Neural-network predictions for known or invented materials.

Within ML-r2SCAN+rVV10 with HSE06 band edges, the CaHCl(001) [P4/nmm]/ZnO(11-20) [P63mc] interface is found to have a valence band offset (CaHCl relative to ZnO) of -0.21 eV.
Within ML-r2SCAN+rVV10 with HSE06 band edges, the BaZrO3(110) [Pm-3m]/Ca3SiO(100) [Pnma] interface is found to have a valence band offset (BaZrO3 relative to Ca3SiO) of -4.70 eV.
Within ML-r2SCAN+rVV10 with HSE06 band edges, the SrTiO3(100) [Pm-3m]/NaTlO2(10-11) [R-3m] interface is found to have a valence band offset (SrTiO3 relative to NaTlO2) of 0.42 eV.
the Sr2Ge(001) [Pnma]/La2Hf2O7(110) [Fd-3m] interface was studied in ML-r2SCAN+rVV10 with HSE06 band edges, where its valence band offset (Sr2Ge relative to La2Hf2O7) equals 4.37 eV.
Within ML-r2SCAN+rVV10 with HSE06 band edges, Cmc21 Ge2ON2(110) on I-42d CuAlTe2(001) is found to have a valence band offset (Ge2ON2 relative to CuAlTe2) of -2.32 eV.
Within ML-r2SCAN+rVV10 with HSE06 band edges, I41/amd HfSiO4(100) on P3121 GeO2(10-11) is found to have a valence band offset (HfSiO4 relative to GeO2) of 0.27 eV.
Within ML-r2SCAN+rVV10 with HSE06 band edges, the ScF3(100) [Pm-3m]/Rb2PtCl6(111) [Fm-3m] interface is found to have a valence band offset (ScF3 relative to Rb2PtCl6) of -3.68 eV.
P21/c ZrO2(11-1) on C2/c Rb2PaF7(001) was studied in ML-r2SCAN+rVV10 with HSE06 band edges, where its valence band offset (ZrO2 relative to Rb2PaF7) equals 2.69 eV.
the BeAl2O4(100) [Pnma]/CaF2(111) [Fm-3m] interface was studied in ML-r2SCAN+rVV10 with HSE06 band edges, where its valence band offset (BeAl2O4 relative to CaF2) equals 2.92 eV.
Within ML-r2SCAN+rVV10 with HSE06 band edges, R3m GeTe(11-20) on P43212 Y2Ge2O7(001) is found to have a valence band offset (GeTe relative to Y2Ge2O7) of 4.22 eV.
Within ML-r2SCAN+rVV10 with HSE06 band edges, the BiOI(001) [P4/nmm]/K2S3(010) [Cmc21] interface is found to have a valence band offset (BiOI relative to K2S3) of -1.90 eV.
Within ML-r2SCAN+rVV10 with HSE06 band edges, the Bi2Te3(0001) [R-3m]/MgSc2S4(100) [Fd-3m] interface is found to have a valence band offset (Bi2Te3 relative to MgSc2S4) of 1.52 eV.
the AgScSe2(10-12) [P-3m1]/ZrO2(001) [P42/nmc] interface, fit 3 was studied in ML-r2SCAN+rVV10 with HSE06 band edges, where its valence band offset (AgScSe2 relative to ZrO2) equals 3.88 eV.
Pnma SrZrO3(101) on I4mm Pb2ZrTiO6(110) [perovskite (100)] was studied in ML-r2SCAN+rVV10 with HSE06 band edges, where its valence band offset (SrZrO3 relative to Pb2ZrTiO6) equals -1.03 eV.
Within ML-r2SCAN+rVV10 with HSE06 band edges, the ZnS(110) [F-43m]/BiNbO4(010) [Pnna] interface is found to have a valence band offset (ZnS relative to BiNbO4) of 0.90 eV.
Within ML-r2SCAN+rVV10 with HSE06 band edges, Fm-3m CaO(100) on P63/mmc AgAlO2(10-10) is found to have a valence band offset (CaO relative to AgAlO2) of 1.00 eV.
Within ML-r2SCAN+rVV10 with HSE06 band edges, the InN(0001)A [P63mc]/GeSb2Te4(0001) [R-3m] interface is found to have a valence band offset (InN relative to GeSb2Te4) of -1.45 eV.
Within ML-r2SCAN+rVV10 with HSE06 band edges, the Pr2O2S(01-11) [P-3m1]/Ga2O3(100) [C2/m] interface (remark: 4f levels left out) is found to have a valence band offset (Pr2O2S relative to Ga2O3) of 1.69 eV.
Within ML-r2SCAN+rVV10 with HSE06 band edges, the CuI(11-20) [P63mc]/Ca2GeO4(010) [Pnma] interface is found to have a valence band offset (CuI relative to Ca2GeO4) of 2.64 eV.
Within ML-r2SCAN+rVV10 with HSE06 band edges, the MgRh2O4(100) [Fd-3m]/MoTe2(0001) [P63/mmc] interface is found to have a valence band offset (MgRh2O4 relative to MoTe2) of -0.93 eV.
the AgLaOS(001) [P4/nmm]/GaAs(110) [F-43m] interface was studied in ML-r2SCAN+rVV10 with HSE06 band edges, where its valence band offset (AgLaOS relative to GaAs) equals -0.18 eV.
the MgAl2O4(111) [Fd-3m]/InGaZnO4(11-20) [R3m] interface was studied in ML-r2SCAN+rVV10 with HSE06 band edges, where its valence band offset (MgAl2O4 relative to InGaZnO4) equals -0.09 eV.
the CuSbS2(001) [Pnma]/LaAlO3(01-12) [R-3c] interface was studied in ML-r2SCAN+rVV10 with HSE06 band edges, where its valence band offset (CuSbS2 relative to LaAlO3) equals 1.52 eV.
Within ML-r2SCAN+rVV10 with HSE06 band edges, P-3m1 La2O3(0001) on P42/mnm SnO2(101) is found to have a valence band offset (La2O3 relative to SnO2) of 0.55 eV.